Estimated by a model fitted to DFT

## HfO2 (space group Pca21), Na on Hf's site next to interstitial F
ML-estimated HSE06 hybrid DFT results
remark: shallow levels aren't counted
(4-/2-) thermodynamic transition level above the valence band edge: 2.22 eV

## rutile SnO2 (space group P4_2/mnm, no. 136), hydrogen at an interstitial site paired with a molybdenum-on-tin substitution
surrogate HSE06 hybrid DFT results
pairing energy for Mo_Sn[0] + H_i[+] ⇌ (Mo_Sn–H_i)[+] (energy cost of separating the pair): 0.2 eV

## Si2N2O (space group Cmc2_1, no. 36), interstitial silicon paired with interstitial silicon
ML-HSE06 hybrid DFT results
remark: shallow levels aren't counted
(0/+) thermodynamic transition level above the valence band edge: 2.92 eV

## CaF2 (space group Fm-3m, no. 225), zinc-on-calcium substitution paired with a gallium-on-calcium substitution
ML-HSE06 hybrid DFT results
remark: shallow levels aren't counted
(2+/3+) thermodynamic transition level below the conduction band edge: 9.25 eV

## SiC (space group P63mc), As migration by the vacancy mechanism, 4H, on C's site, paired with a vacancy of C, charge +1
surrogate r2SCAN meta-GGA results
migration barrier: 4.84 eV

## α-quartz GeO2 (space group P3_121, no. 152), interstitial hydrogen (H_i) diffusion, q=-1
estimated r2SCAN meta-GGA results
migration barrier: 0.65 eV

## wurtzite GaN, chlorine at an interstitial site paired with a germanium-on-gallium substitution
surrogate HSE06 hybrid DFT results
remark: shallow levels aren't counted
(0/+) thermodynamic transition level above the valence band edge: 2.05 eV

## diamond-cubic Ge (space group Fd-3m, no. 227), migration of the Hf_Ge–V_Ge pair, q=+2
estimated r2SCAN meta-GGA results
migration barrier: 1.7 eV